# Approximate values from a learned model for real and hypothetical materials (not simulated directly)

crystal  symmetry  theory  maximum spin moment within an atomic sphere [μ_B]
hexagonal Sc4ZnGeIr2  P-6m2  ML-r2SCAN  0.2
triclinic AsMo5O16  P1  ML-r²SCAN+U  0.5
tetragonal Pt4Pd4MoCrHf2  P4/mmm  ML-r2SCAN  3.3
tetragonal In9FeHf2  P4/mmm  ML-r2SCAN  2.8
trigonal NiMo2VP4  P-3m1  ML-r2SCAN  0.7
cubic CuNiCoTi  F-43m  ML-r2SCAN  1.3
orthorhombic GaAuEu  Pnma  ML-r2SCAN  6.9
tetragonal Zn3CuLa  I4mm  ML-r2SCAN  0.3